Estimates, from a fitted model

Columns: ML-estimated band gap E_g [electronvolts]; ML-estimated thermal expansion coefficient α [10⁻⁶ K⁻¹]; ML-estimated modulus of compression [GPa]; ML-estimated enthalpy of formation [eV atom⁻¹]
NaSc(SiS3)2 is 2.69 14 33 -1.31
NaF2 (Pbca) is 3.71 31 29 -1.93
Na2MnSiS4 is 3.19 15 41 -1.19
K4Hg(SiSe3)2 (C2) is 2.47 27 19 -1.06
K0.1Rb2.9Te4AgAl is 2.10 30 16 -0.94
TmGaO3 is 4.89 9 190 -3.15
K2Ba3S4 is 3.48 20 32 -2.02
CsCoS is 1.09 26 24 -0.81
YbBiP2O8 is 3.50 8 90 -2.70
Ba0.9BiPd0.1ClO2 is 2.62 16 45 -2.11
SbSc3(BO3)4 (R32) is 4.58 6.5 150 -2.98
Rb0.01K0.99B5PbO9 is 3.11 17 45 -2.44
BP0.2As0.8 is 1.88 3.9 150 -0.27
Rb2SrNb2V5Se19 is 0.70 19 24 -0.90
KSnS5P is 2.54 21 19 -0.71
Ca3Mn2O4.9S2.1 is 2.00 12 80 -2.39